Rough figures, taken from calculations and perturbed at random

formula	space group	system	theory	remark	result
beta-Ga2O3	C2/m	In on Ga's site next to a vacancy of O	approximate DFT-HSE06	-	transition level ε(2+/0) measured from the VBM 2.32 eV
monoclinic HfO<sub>2</sub>	P2<sub>1</sub>/c, monoclinic	N<sub>i</sub>-F<sub>O</sub> associate	approximate DFT-HSE06	F_O–N_i can rearrange into a lower defect; N_i can rearrange into a lower defect	pair binding energy (energy cost of separating the pair) for F<sub>O</sub><sup>+</sup> + N<sub>i</sub><sup>3+</sup> → (F<sub>O</sub>-N<sub>i</sub>)<sup>4+</sup> -1.03 eV
CuAu-I ordered In<sub>0.5</sub>Ga<sub>0.5</sub>As	-	Zn<sub>Ga</sub>-Si<sub>Ga</sub> associate, ordered arrangement of the alloy atoms	approximate DFT-HSE06	-	pair binding energy (energy cost of separating the pair) for neutral pair from neutral constituents 0.98 eV
bixbyite In<sub>2</sub>O<sub>3</sub>	-	F<sub>i</sub>-Si<sub>In</sub> associate	approximate DFT-HSE06	Si_In–F_i(0) is lower with its parts further apart; Si_In–F_i can rearrange into a lower defect; F_i can rearrange into a lower defect	pair binding energy (energy cost of separating the pair) for Si<sub>In</sub><sup>+</sup> + F<sub>i</sub><sup>-</sup> → (Si<sub>In</sub>-F<sub>i</sub>)<sup>0</sup> 0.38 eV
diamond-cubic C	Fd-3m, cubic	Ga diffusing interstitially, q=+1	approximate DFT-HSE06	-	ΔE<sub>m</sub> ([0 1 1] direction) 3.37 eV
4H-SiC	P6<sub>3</sub>mc, hexagonal	Ga<sub>Si</sub>-Cl<sub>C</sub> associate	approximate DFT-HSE06	-	transition level ε(0/-) measured from the VBM 3.33 eV
monoclinic ZrO<sub>2</sub>	P2<sub>1</sub>/c, monoclinic	Sr<sub>Zr</sub>-Mg<sub>Zr</sub> associate	approximate DFT-HSE06	the host may rearrange around Mg_Zr–Sr_Zr(-2)	transition level ε(2-/4-) measured from the VBM 2.21 eV
ZnO	-	In<sub>Zn</sub>-F<sub>O</sub> associate	approximate DFT-HSE06	-	pair binding energy (energy cost of separating the pair) for n-type limit, E<sub>F</sub> = E<sub>c</sub> -0.44 eV
θ-Al<sub>2</sub>O<sub>3</sub>	-	V<sub>Al</sub>-Si<sub>Al</sub> associate	approximate DFT-HSE06	the host may rearrange around Si_Al–v_Al(0)	pair binding energy (energy cost of separating the pair) for neutral pair from neutral constituents 4.95 eV
ordered Hf<sub>0.5</sub>Zr<sub>0.5</sub>O<sub>2</sub>	Pc, monoclinic	La<sub>Hf</sub>-Al<sub>Hf</sub> associate, ordered arrangement of the alloy atoms	approximate DFT-HSE06	the host may rearrange around Al_Hf–La_Hf(0)	transition level ε(0/2-) measured from the VBM 1.46 eV
α-quartz SiO<sub>2</sub>	P3<sub>2</sub>21, trigonal	V<sub>Si</sub>-Hf<sub>Si</sub> associate	approximate DFT-HSE06	a lower state of Hf_Si–v_Si(+1) may be missing; Hf_Si–v_Si can rearrange into a lower defect	transition level ε(+/0) measured from the VBM 1.16 eV
2H-MoS2	P63/mmc	Re on Mo's site next to Se on S's site	approximate DFT-HSE06	the donor level of Re_Mo is probably too deep	pair binding energy (energy cost of separating the pair) for E<sub>F</sub> = E<sub>v</sub> + E<sub>g</sub>/2 -0.15 eV
CaF2	Fm-3m	S migration by the interstitial mechanism, fluorite-type, charge -2	approximate DFT-r2SCAN	r2SCAN's barrier changed by -0.87 eV from the smaller supercell to the larger, so it may not be converged in the cell's size; In r2SCAN a form with the displaced host atom further from the guest, or the host further rearranged, lies up to 0.8 eV below the lowest compact form; The lowest form's or the saddle's largest moves, in the smaller cell and then in HSE06, add up to over 0.8 Å, so HSE06's value is less sure	migration energy barrier E<sub>m</sub> parallel to the (1 1 1) plane 0.16 eV
bixbyite Sc<sub>2</sub>O<sub>3</sub>	-	N<sub>O</sub>-Mg<sub>Sc</sub> associate	approximate DFT-HSE06	-	transition level ε(2+/+) measured down from the CBM 3.74 eV
GaAs	-	C<sub>As</sub>-As<sub>Ga</sub> associate	approximate DFT-HSE06	-	pair binding energy (energy cost of separating the pair) for As<sub>Ga</sub><sup>2+</sup> + C<sub>As</sub><sup>-</sup> → (As<sub>Ga</sub>-C<sub>As</sub>)<sup>+</sup> 0.7 eV
AlN	-	Si<sub>Al</sub>-S<sub>N</sub> associate	approximate DFT-HSE06	-	pair binding energy (energy cost of separating the pair) for S<sub>N</sub><sup>0</sup> + Si<sub>Al</sub><sup>+</sup> → (S<sub>N</sub>-Si<sub>Al</sub>)<sup>+</sup> 0.78 eV